Estimates for ideal, clean interfaces

Crystal	Method	Remark	Work of separation [J/m²]
HoRh(100)/In2Ge2O7(010)	surrogate r2SCAN+rVV10	this method failed a lab check: work of separation	3.41
HfTe2(0001)/Ta2AlC(0001)	surrogate r2SCAN+rVV10	-	1.42
Pt2Si(112)/PtCoO2(11-20)	surrogate r2SCAN+rVV10	-	2.24
LuRh2(100)/NdZn(100)	surrogate r2SCAN+rVV10	-	3.68
BaNiO3(11-20)/BaSe(100)	surrogate r2SCAN+rVV10	-	0.79
CsHgF3(100)/MgO(100)	surrogate r2SCAN+rVV10	-	0.98
Cmcm Sr2Ta2O7(010) on I-42m Cu2CdSnS4(001)	surrogate r2SCAN+rVV10	-	0.43
Fm-3m K2Pt(111) on 6H SiC(0001)A	surrogate r2SCAN+rVV10	-	1.76